In3Ga3Se2S2 [P-4m2] by ML-r²SCAN+rVV10 => B0 39.2 GPa
Si3As2O9 [P-62c] by ML-r2SCAN meta-GGA => low-frequency dielectric constant 5.27
ordered Sb2Se2.625S0.375 [P-1], C substituting for Sb by an ML model of the study of a defect (r²SCAN+rVV10, against HSE06's band edges) (remark: further charges may be stable) => E_f(defect) at EF = (EV + EC)/2 for the most favorable chemical potentials 2.46 eV
SiO2 [Pbca], (210) surface by ML-r2SCAN meta-GGA => valence band maximum below the vacuum level 8.08 eV
LaCoGe [Pnma] by ML-r2SCAN meta-GGA => average linear thermal expansivity at room temperature 13.2 10⁻⁶/K
Nb28Al17Cr7FeSi7 [P1] by ML-HSE06 hybrid DFT => predicted Eg 0.00 eV
crystalline MoIr/a-Al2O3 interface, with 4.5 interfacial O atoms per nm² by ML-r2SCAN meta-GGA (remark: a learned potential made the glass; this method failed a lab check) => EWF 5.20 eV
Sr2InTaO6 (111) surface [Fm-3m], from the bulk band edges by ML-HSE06 hybrid DFT => valence band maximum below the vacuum level 5.05 eV
Ti6ZnAl2 [C2/m] by ML-r2SCAN meta-GGA => elastic shear modulus 59 GPa
Ga11O15N [P1], N and O on each other's sites, charge: 0 by ML-r2SCAN meta-GGA => antisite pair formation energy (nearby sites) 0.18 eV
BiAl(LaO3)2 [Ibam] by ML-r2SCAN meta-GGA => predicted Eg 2.85 eV
Na2PtH6 [Fm-3m], neutral H vacancy defect, at the H-rich extreme by ML-r2SCAN meta-GGA => formation energy 1.42 eV
C5H9NO2PbS [P21] by ML-HSE06 hybrid DFT => ε∞ 3.28
Y2Bi12RuTeO24 [R-3] by ML-HSE06 hybrid DFT => predicted Eg 1.89 eV
Ga7AlAs8 [F-43m], Si on Ga's site by ML-r²SCAN with HSE06 band edges (remark: further charges may be stable) => charge-state transition level (+/0) referenced to the VBM 1.47 eV
CaSeTeO5 [Pbca], Ca/Te site exchange, charge: 0 by ML-r2SCAN meta-GGA => antisite pair formation energy (nearby sites) 1.87 eV